Provenance: each value below was estimated by a machine-learned model emulating the named method, and none was calculated or measured. Some random noise has been added.

ML-estimated HSE06 binding energy (positive if they attract) (between neutral defects) for Ru on Si's site next to interstitial O in diamond cubic Si (Fd-3m): 0.0 eV.
The ML-estimated HSE06 result for the binding energy (positive if they attract) (between neutral defects) of interstitial Co next to interstitial W in diamond cubic Si (Fd-3m) is 1.2 eV.
For reference, the ML-estimated HSE06 interstitial trapping energy (energy before capture minus energy after, neutral charge states throughout) for the defect in diamond-cubic Ge (Fd-3m) made by adding interstitial Co to the Sn3V complex is 2.27 eV.
The short answer is that the ML-estimated HSE06 E_bind (neutral pair from neutral constituents, isolated defects minus complex) for a defect pair of a substitutional selenium impurity and a substitutional bromine impurity (Se_Ge–Br_Ge) in α-Ge is 1.9 eV.
Estimated binding energy (neutral defects, isolated defects minus complex) for silver substituting for silicon complexed with scandium substituting for germanium in zinc-blende Si0.5Ge0.5 (ordered alloy structure) (ML-estimated HSE06): about 1.5 eV.
For Ti on Ge's site next to interstitial Cr in diamond-cubic Ge (Fd-3m), the ML-estimated HSE06 complex binding energy (positive if bound) for neutral pair from neutral constituents is about 1.6 eV.
The ML-estimated HSE06 number for the E$_{b}$ (positive means attraction) for neutral defects of Be at a substitutional site neighboring Na at a substitutional site in silicon-I is 1.9 eV.
At the ML-estimated HSE06 level, the binding energy (positive if they attract) (between neutral defects) for As on Ge's site next to interstitial Al in zinc-blende SiGe (F-43m, an ordered alloy) is about 0.43 eV.
The table lists the ML-estimated HSE06 binding energy E<sub>b</sub> (> 0 is attractive) for neutral pair from neutral constituents for the Va<sub>Si</sub>–Mg<sub>Si</sub> center in diamond cubic Si (Fd-3m) as 2.8 eV.
Result for interstitial Zn adjacent to substitutional Pd in germanium (Ge), ML-estimated HSE06 level, complex binding energy for neutral defects (isolated defects minus complex): about 2.6 eV.
